A fitted model's guesses for real and hypothetical materials (not first-principles results).

[ML-r²SCAN with HSE06's shift] a-Ti0.63Zn0.37O1.63 (remark: a learned potential made the glass; this method failed a lab check): predicted optical gap E_opt from Tauc extrapolation = 4.05 eV
[ML-HSE] Mg4Ru2O9 in P-3c1: electronic contribution to the dielectric constant = 4.76
[ML-r²SCAN+U] Na3Ga4Cu24NiO32 in Pnnm: enthalpy of formation = -1.08 eV atom⁻¹
[ML-HSE] La4Ta6Nb2Ge2Te17 in Pmmn, No. 59: predicted Eg = 0.40 eV
[ML-r²SCAN] bcc Ta, Si in dilute solid solution: solution enthalpy referenced to the pure solute element = -0.68 eV
[ML-r²SCAN] amorphous silicon lanthanum scandium oxynitride (Si0.67La0.2Sc0.13O1.573N0.175) (remark: a learned potential made the glass): ΔEf = -2.97 eV atom⁻¹
[ML-HSE] amorphous Sb18Ge6S76 (remark: a learned potential made the glass): predicted Eg excluding tail states = 2.28 eV
[ML-r²SCAN+rVV10] amorphous hafnium silicon aluminum oxynitride (Hf0.65Si0.23Al0.12O0.776N0.776) (remark: a learned potential made the glass): energy of formation = -2.46 eV atom⁻¹
[ML-r²SCAN+rVV10 with HSE06 band edges] GaSb in P63mc, No. 186, Zn at the Ga position (Zn_Ga), growth conditions most conducive to defect formation (remark: further charges may be stable): defect formation energy with EF halfway between the VBM and CBM = -0.22 eV
[ML-GGA-PBEsol] Ta3Nb3Ag2O16 in C2/m, No. 12: bulk modulus B0 = 170 GPa
[ML-r²SCAN+rVV10] CdInSbTe in I212121, No. 24: predicted Eg = 0.43 eV
[ML-r²SCAN] LiAl2PS2 in I-4m2: r2SCAN-calculated ε_inf = 4.91
[ML-r²SCAN] Sr5Nb5Ag5Te6Se9 in C2/c: effective hole mass = 1.59 m₀
[ML-r²SCAN+rVV10] V10H9FO4 in P-1, No. 2: average electron effective mass = 4.4 m₀
[ML-r²SCAN+rVV10] Ba2ZnAs2(010) [Ibam]/ZrTe3(001) [P21/m] interface (remark: this method failed a lab check): work of separation = 0.61 J m⁻²
[ML-HSE] Zn3Cd3PdO8 in Pm, No. 6: predicted Eg = 1.58 eV
[ML-r²SCAN] Zr4TaNi3Ge4 in P42/n, (100) surface: workfunction = 3.99 eV
[ML-HSE] NH4LiFeP2O7·3H2O in Cc, No. 9: electronic contribution to the dielectric constant = 2.43
[ML-r²SCAN] Mn in P4132, No. 213, Al in dilute solid solution: solution enthalpy referenced to the pure solute element = -0.66 eV
[ML-r²SCAN+rVV10] Si12H18BBrN3P in P-1, No. 2: effective hole mass = 5.9 m₀
[ML-r²SCAN] C8H18N2O9 in P2/c, No. 13: effective hole mass = 10.6 m₀
[an ML model of the study of adsorption in HSE06+D4 (starting from r²SCAN's structures)] CaAg4P2 in Cmmm, (100) surface: HSE06-D4 Ead of H = -0.28 eV
[ML-r²SCAN+rVV10 with HSE06 band edges] Hf-terminated SrHfO3(010)/Na(110) interface: n-type barrier height = 0.89 eV
[ML-HSE] CaLaGa3S7 in Cmm2, Dy on Ca's site (remark: further charges may be stable; 4f levels left out): donor level (+/0) above Ev = 3.07 eV
[ML-r²SCAN+rVV10] amorphous yttrium silicon oxynitride (Y0.85Si0.15O0.739N0.557) (remark: a learned potential made the glass): energy of formation = -2.80 eV atom⁻¹
[ML-r²SCAN+rVV10] Pm-3m ZrIr3(110) on P-4m2 AlInAs2(100) [zincblende (110)] (remark: this method failed a lab check): work of separation = 3.55 J m⁻²
[an ML model of the study of a defect (r²SCAN, against HSE06's band edges, with one trapped carrier's self-interaction removed)] Ba2Sc2O5 in Ima2, interstitial O (remark: further charges may be stable): formation energy of the defect with the Fermi level at mid-gap, under growth conditions that favour it = -0.40 eV
[ML-r²SCAN with HSE06's shift] a-Te0.65S0.16Pb0.11Sn0.08 (remark: a learned potential made the glass; this method failed a lab check): predicted optical gap E_opt from Tauc extrapolation = 0.51 eV
[ML-r²SCAN+rVV10] MgHgSn2As4 in I-4, No. 82, at a temperature of 300 K: lattice thermal conductivity κ_pure of isotopically pure material = 2.37 W/mK
[ML-HSE] Sb3Te2S in P-3m1: predicted Eg = 0.00 eV
[ML-r²SCAN] Li4C3 in C2/m, (001) surface: ionization energy = 2.47 eV
[ML-r²SCAN] Ti20Si5B32 in P-62m, No. 189: enthalpy of formation = -1.01 eV atom⁻¹